Approximate values from a learned model for possibly hypothetical materials.

| Crystal | Space group | Method | Result |
|---|---|---|---|
| ordered Cs0.5Rb0.5MnO4 | P3112 | ML-r2SCAN | optical dielectric constant 2.87 |
| AgGePdS2O10 | P-1 | ML-r²SCAN and HSE06 | optical dielectric constant 3.44 |
| Na2W2O7 | P21/c | ML-r²SCANh | optical dielectric constant 3.84 |
| AsO(PO4) | P4/n | ML-r²SCAN and r²SCAN+rVV10 | optical dielectric constant 3.21 |
| Ti2Ir2BiAs | Pm | ML-r2SCAN | r2SCAN-calculated ε_inf 18.8 |
| In2TiO5 | Cmc21 | ML-HSE06 | optical dielectric constant 4.12 |
| Ba4SrMn2O9 | P321 | ML-r²SCAN+U and HSE06 | optical dielectric constant 4.17 |
| Sr(O2)2 | P21/c | ML-r²SCAN and HSE06 | optical dielectric constant 2.60 |
| BaSrCu2S3 | Aea2 | ML-r2SCAN | r2SCAN-calculated ε_inf 6.30 |
| MgInAlTe2Se2 | P1 | ML-r²SCAN and r²SCAN+rVV10 | optical dielectric constant 6.34 |
| CsLuS2 | R-3m | ML-r²SCAN and r²SCAN+rVV10 | optical dielectric constant 4.73 |
| Mg4GeS6 | Cc | ML-r2SCAN | r2SCAN-calculated ε_inf 4.38 |